Surrogate-model predictions

monoclinic hafnium oxide in P21/c, Nb(Hf)–Nb(Hf) pair / ML-DFT-HSE06 (remark: shallow levels aren't counted) / (+/0) charge transition level below the CBM: 1.96 eV